Estimates for ideal, clean interfaces

[ML-r2SCAN+rVV10] Rh(001)/ZrSi(111) (FeB structure) interface (remark: this method has passed no lab check, and failed one on pairs that react): work of interfacial separation per unit area = 4.9 J/m2
[ML-r2SCAN+rVV10] hexagonal NiAs(10-10)/hexagonal K3As(0001) stack (remark: this method failed a lab check: work of separation): interface separation energy = 0.8 J/m2
[ML-r2SCAN+rVV10] tetragonal Sn(100)/orthorhombic Cs2P3(001) stack (remark: this method failed a lab check: work of separation): interface separation energy = 0.3 J/m2
[ML-r2SCAN+rVV10] P4/mbm Ta3B2(110) on R-3 ZnTiO3(0001) (remark: this method failed a lab check: work of separation): interface separation energy = 2.3 J/m2
[ML-r2SCAN+rVV10] orthorhombic Ta3I7(001)/rock-salt KF(100) stack: interface separation energy = 0.1 J/m2
[ML-r2SCAN+rVV10] Pm-3m HoTl(111) on P-3m1 CaMg2N2(0001) (remark: this method failed a lab check: work of separation): interface separation energy = 1.3 J/m2
[ML-r2SCAN+rVV10] FeB-type ZrGe(001)/hexagonal Hf5Al3N(0001) stack: interface separation energy = 3.2 J/m2
[ML-r2SCAN+rVV10] monoclinic HfZrO4(001) [ferroelectric hafnia (100)]/tetragonal LiOH(001) stack: interface separation energy = 0.9 J/m2
[ML-r2SCAN+rVV10] orthorhombic YBO3(100)/orthorhombic RuSb2(110) stack: interface separation energy = 0.8 J/m2
[ML-r2SCAN+rVV10] tetragonal CuAl2(101)/rhombohedral Bi(0001) stack: interface separation energy = 0.8 J/m2
[ML-r2SCAN+rVV10] fcc Ag(111)/orthorhombic Cu3Ge(100) stack: interface separation energy = 2.1 J/m2
[ML-r2SCAN+rVV10] δ-NbN(100)/tetragonal Hf3Te2(001) stack: interface separation energy = 0.8 J/m2
[ML-r2SCAN+rVV10] P63/mmc Co(10-10) on Pna21 BiInO3(010) (remark: this method failed a lab check: work of separation): interface separation energy = 1.7 J/m2
[ML-r2SCAN+rVV10] cubic Si(110)/tetragonal BaTe3(001) stack: interface separation energy = 0.9 J/m2
[ML-r2SCAN+rVV10] cubic YP(100)/B27-TiB(001) stack: interface separation energy = 1.9 J/m2
[ML-r2SCAN+rVV10] hexagonal CaIn2P2(0001)/monoclinic ZnWO4(010) stack: interface separation energy = 1 J/m2
[ML-r2SCAN+rVV10] tetragonal Zr9S2(001)/cubic PbSe(100) stack (remark: this method failed a lab check: work of separation): interface separation energy = 2.6 J/m2
[ML-r2SCAN+rVV10] Fm-3m Rh(110) on P3221 SiO2(10-11) (remark: this method failed a lab check: work of separation): interface separation energy = 2.3 J/m2
[ML-r2SCAN+rVV10] CuZn(110) on Sr-ended SrZrO3(101) (orthorhombic perovskite structure) (remark: this method failed a lab check: a work of adhesion's change between two substrates): work of interfacial separation per unit area = 1.1 J/m2
[ML-r2SCAN+rVV10] trigonal Te(10-10)/cubic LuNiSb(110) stack: interface separation energy = 1.5 J/m2
[ML-r2SCAN+rVV10] cubic ZrRu(100)/hexagonal Co(0001) stack: interface separation energy = 4.3 J/m2
[ML-r2SCAN+rVV10] cubic HoTl(111)/hexagonal BeO(0001)A stack (remark: this method failed a lab check: work of separation): interface separation energy = 2.2 J/m2
[ML-r2SCAN+rVV10] B2 VTc(110)/trigonal La2O3(0001) stack (remark: this method failed a lab check: work of separation): interface separation energy = 1.7 J/m2
[ML-r2SCAN+rVV10] R-3c Ni3C(11-23) on I4/mmm Pt2Si(101): interface separation energy = 3 J/m2